ML estimates for known or invented materials (not simulated directly).

junction between YScO3 and CaSnO3 on Ca0.5Pb0.5Zr0.5Ge0.5O3(001); an ML model of a dielectric-dependent hybrid + spin-orbit coupling (remark: this method failed a lab check); valence band lineup (YScO3 measured from CaSnO3) 0.96 eV
junction between Ba0.5Sr0.5Hf0.25Sn0.75O3 and SrTiO3 on KTaO3(001); an ML model of a dielectric-dependent hybrid + spin-orbit coupling (remark: this method failed a lab check); valence band lineup (Ba0.5Sr0.5Hf0.25Sn0.75O3 measured from SrTiO3) -0.91 eV
junction between β-Ga1.25Al0.75O3 and β-Al1.25In0.25Ga0.5O3 on β-Al0.5In0.5GaO3(001); an ML model of a dielectric-dependent hybrid + spin-orbit coupling (remark: this method failed a lab check); valence band lineup (β-Al0.75Ga1.25O3 measured from β-Al1.25In0.25Ga0.5O3) 0.20 eV
junction between YAlO3 and Pb0.5Sr0.5TiO3 on NaNbO3(001); an ML model of a dielectric-dependent hybrid + spin-orbit coupling (remark: this method failed a lab check); valence band lineup (YAlO3 measured from Sr0.5Pb0.5TiO3) -1.35 eV
junction between Sr0.5Pb0.5Hf0.5Ge0.5O3 and PbTiO3 on Ba0.5Pb0.5Zr0.5Ge0.5O3(001); an ML model of a dielectric-dependent hybrid + spin-orbit coupling (remark: this method failed a lab check); valence band lineup (Sr0.5Pb0.5Hf0.5Ge0.5O3 measured from PbTiO3) -0.41 eV
junction between β-AlGa0.5In0.5O3 and β-Al0.75In0.5Ga0.75O3 on β-Al0.5In0.25Ga1.25O3(010); an ML model of a dielectric-dependent hybrid + spin-orbit coupling (remark: this method failed a lab check); valence band lineup (β-AlIn0.5Ga0.5O3 measured from β-Al0.75In0.5Ga0.75O3) -0.09 eV
junction between β-Ga1.75In0.25O3 and β-Al1.25In0.25Ga0.5O3 on β-Al0.75In0.25GaO3(010); an ML model of a dielectric-dependent hybrid + spin-orbit coupling (remark: this method failed a lab check); valence band lineup (β-In0.25Ga1.75O3 measured from β-Al1.25In0.25Ga0.5O3) 0.11 eV
junction between Ba0.5Pb0.5Hf0.5Ti0.5O3 and SrSnO3 on AgTaO3(001); an ML model of a dielectric-dependent hybrid + spin-orbit coupling (remark: this method failed a lab check); valence band lineup (Ba0.5Pb0.5Hf0.5Ti0.5O3 measured from SrSnO3) 1.42 eV
junction between BiYO3 and KTaO3 on BaHf0.5Sn0.5O3(001); an ML model of a dielectric-dependent hybrid + spin-orbit coupling (remark: this method failed a lab check); valence band lineup (BiYO3 measured from KTaO3) 0.68 eV
junction between β-Ga0.75Al1.25O3 and β-Al1.25In0.5Ga0.25O3 on β-Al1.25Ga0.75O3(010); an ML model of a dielectric-dependent hybrid + spin-orbit coupling (remark: this method failed a lab check); valence band lineup (β-Al1.25Ga0.75O3 measured from β-Al1.25In0.5Ga0.25O3) 0.00 eV
junction between NaSbO3 and Na0.5K0.5SbO3 on K0.5Ag0.5Ta0.25Nb0.75O3(001); an ML model of a dielectric-dependent hybrid + spin-orbit coupling (remark: this method failed a lab check); valence band lineup (NaSbO3 measured from K0.5Na0.5SbO3) -0.10 eV
junction between β-Al0.25In0.5Ga1.25O3 and β-Al0.75In0.5Ga0.75O3 on β-Al0.5Ga1.5O3(001); an ML model of a dielectric-dependent hybrid + spin-orbit coupling (remark: this method failed a lab check); valence band lineup (β-Al0.25In0.5Ga1.25O3 measured from β-Al0.75In0.5Ga0.75O3) 0.08 eV
junction between SrHfO3 and Pb0.5Ba0.5SnO3 on La0.5Bi0.5ScO3(001); an ML model of a dielectric-dependent hybrid + spin-orbit coupling (remark: this method failed a lab check); valence band lineup (SrHfO3 measured from Ba0.5Pb0.5SnO3) -0.48 eV
junction between LaLu0.75Al0.25O3 and Ag0.5K0.5NbO3 on KSbO3(001); an ML model of a dielectric-dependent hybrid + spin-orbit coupling (remark: this method failed a lab check); valence band lineup (LaAl0.25Lu0.75O3 measured from K0.5Ag0.5NbO3) 0.14 eV
junction between PbHfO3 and Sr0.5Ba0.5ZrO3 on BaSnO3(001); an ML model of a dielectric-dependent hybrid + spin-orbit coupling (remark: this method failed a lab check); valence band lineup (PbHfO3 measured from Ba0.5Sr0.5ZrO3) 1.15 eV
junction between NaNb0.5Ta0.5O3 and SrZrO3 on PrScO3(001); an ML model of a dielectric-dependent hybrid + spin-orbit coupling (remark: this method failed a lab check); valence band lineup (NaTa0.5Nb0.5O3 measured from SrZrO3) 0.57 eV